Q: What does ML-r²SCAN+rVV10 give for RbScSnCl6 (P312)?
A: The predicted band gap with spin-orbit coupling is 3.17 eV.

Task: estimate the ML-r2SCAN meta-GGA result for La₆In₂Sb (#189).
Answer: predicted band gap with spin-orbit coupling 0.00 eV

Task: estimate the ML-r²SCAN+U result for alpha-bismuth tetratitanate.
Answer: predicted band gap with spin-orbit coupling 2.71 eV

Task: estimate the ML-r2SCAN meta-GGA result for FePdSb (C2/m).
Answer: predicted band gap with spin-orbit coupling 0.00 eV

Task: estimate the ML-r2SCAN meta-GGA result for Cr₅NbSb₂ (#225).
Answer: predicted band gap with spin-orbit coupling 0.00 eV

Q: What does ML-r2SCAN meta-GGA give for LaIn₆Bi (#65)?
A: The predicted band gap with spin-orbit coupling is 0.00 eV.

Task: estimate the ML-r²SCAN+rVV10 result for Y₂ZrGeTe₆ (#2).
Answer: predicted band gap with spin-orbit coupling 0.42 eV

Q: What does ML-HSE06 hybrid DFT give for Pb₇Bi₂F₂₀ (#11)?
A: The predicted band gap with spin-orbit coupling is 5.09 eV.

Task: estimate the ML-r2SCAN meta-GGA result for GeIrO₃ (#62).
Answer: predicted band gap with spin-orbit coupling 0.02 eV

Q: What does ML-HSE06 hybrid DFT give for TbY₃O₆ (#206) (remark: 4f levels left out)?
A: The predicted band gap with spin-orbit coupling is 5.43 eV.

Q: What does ML-r2SCAN meta-GGA give for Zr₂Ta₇In₃₈Cu₁₀ (#1)?
A: The predicted band gap with spin-orbit coupling is 0.00 eV.

Q: What does ML-HSE06 hybrid DFT give for Zr₁₆H₃₂In₂Ba₄ (#2)?
A: The predicted band gap with spin-orbit coupling is 0.09 eV.